Surrogate-model predictions for known or invented materials (not simulated directly).

When Na2LiSi3Au15 (space group P-43m, cubic) is calculated with ML-r2SCAN+D4, the predicted band gap is 0.00 eV.

When LiLa2Ag (space group F-43m) is calculated with ML-DFT-r2SCAN, the predicted band gap is 0.00 eV.